Approximate values from a learned model for real and hypothetical materials

crystal, symmetry, method, sunlight absorbed by an opaque piece [%]
GaMn7P2, P4/mmm, ML-r2SCAN, 46.7
CuNiYCa, Amm2, ML-r2SCAN, 37.8
AuCuSc4, P4/mmm, ML-r2SCAN, 43.9
Zn2Sr2Ge, C2/c, ML-r2SCAN, 46.0
InSe3, Cmcm, ML-r2SCAN+rVV10, 45.4
MgAl6, P4/mmm, ML-r2SCAN, 11.5
SrPtSbTa6, P312, ML-r2SCAN, 44.2
BiMgCa, Pnma, ML-r2SCAN, 56.1